According to ML-r²SCAN+rVV10 with HSE06 band edges, monolayer ZrS2 on NiSi2(110) (remark: this method failed a lab check) has an electron injection barrier of 0.35 eV.
At the ML-r²SCAN with HSE06 band edges level, ScIr/AlGaN2 (000-1) (remark: this method failed a lab check) shows an electron injection barrier of 1.82 eV.
At the ML-r²SCAN level, hexagonal Ba3O9SrTa2 in P6_3/mmc, No. 194 (evaluated at temperature T = 300 K) shows a phonon thermal conductivity of the isotopically pure crystal of 1.07 W/m·K.
According to ML-HSE06, triclinic Bi2Ga2PbS7 in P1, No. 1 has an estimated band gap E_g of 2.42 eV.
At the ML-r²SCAN+rVV10 level, the Co (0001)–1L-WSSe (S side down) interface shows an unrelaxed W_sep of 1.12 J/m2.
According to ML-r²SCAN+rVV10, C2H8NO3P in P212121 has a hole effective mass m_h* of 9.7 m_0.
According to ML-r²SCAN+rVV10, a dilute Al dopant in rhombohedral bismuth (Bi) in R-3m, No. 166 has a heat of solution ΔH_sol from the pure element of 0.83 eV.
According to ML-r²SCAN with HSE06 band edges, a neodymium atom occupying a dysprosium lattice site in trigonal dysprosium oxide (Dy2O3) in P-3m1, No. 164 (in the growth regime where the defect forms most readily) (remark: further charges may be stable) has a midgap formation energy of 0.51 eV.
According to ML-r²SCAN+rVV10, Ga(010) on HfO2(111) (baddeleyite structure) (remark: this method failed a lab check) has an interfacial work of separation of 0.78 J/m2.
According to ML-r²SCAN, a crystalline Al3Mo/a-ZrO2 gate stack, with 7 O/nm² at the interface (remark: a learned potential made the glass) has a rigid work of separation of 2.75 J/m2.
At the ML-r²SCAN+rVV10 level, triclinic H23C16N7O7 in P-1, No. 2 shows a hole effective mass m_h* of 10.7 m_0.
According to ML-r²SCAN, orthorhombic GeO5Y2 in Pmn2_1, No. 31 has a total (electronic + ionic) dielectric constant of 11.3.
According to ML-r²SCAN, orthorhombic N4TaZr3(130) in Cmmm, No. 65 has a surface energy of 1.52 J/m2.
According to ML-r²SCAN, triclinic Ba2CrSe3 in P-1, No. 2 has a bulk modulus B of 37.6 GPa.
According to ML-r²SCAN+rVV10, monoclinic C10H12Co2N2S10 in P2_1/c, No. 14 has an estimated band gap E_g of 0.64 eV.
According to ML-r²SCAN+rVV10 with HSE06 band edges, GaF3 (01-12) covered by TeO3 (01-12) has a valence-band offset (TeO3 minus GaF3) of 1.79 eV.